Properties predicted by machine learning for known or invented materials (not calculations):

Zn(NO₃)₂ in Pmn2₁, no. 31 was studied in ML-r2SCAN and HSE06, where its high-frequency dielectric constant equals 2.55.
amorphous Ta70Hf19Nb11 oxide was studied in ML-r2SCAN+rVV10 (remark: a learned potential made the glass), where its modulus of elasticity equals 96 GPa.
Within ML-r2SCAN on a learned potential's paths, V(Ga) migration in Fe-Ga compound Fe₃Ga in I4/mmm, no. 139 (path: the easiest) is found to have an Em of 1.13 eV.
Within ML-r2SCAN+rVV10 with HSE06 band edges, C15 YNi₂ (110) on top of orthorhombic CaZrO₃ (010) (remark: this method failed a lab check) is found to have an n-SBH of 1.35 eV.
the cesium bismuth tungsten oxide CsBiW₂O₈ in C2/m, no. 12 was studied in ML-r2SCANh, where its ε(0) equals 23.4.
Within ML-r2SCAN+U, a (010) slab of yttrium iron sulfide Y₃FeS₆ in Cmc2₁, no. 36 (from the bulk band edges) is found to have an ionisation energy of 6.89 eV.
LaFe₂Ge₃As₃O₁₈ in Cc, no. 9 (temperature: 300) was studied in ML-DFT (r2SCAN), where its lattice contribution to the thermal conductivity at 300 K (directional average, single isotope per element, r2SCAN + BTE) equals 5.4 W/(m·K).
Within ML-DFT (r2SCAN), Zn–Ge–Y–O glass (32.7 at.% Zn, 8.9 at.% Ge, 3.1 at.% Y and 55.3 at.% O) (remark: a learned potential made the glass) is found to have a zero-frequency dielectric constant of 12.3.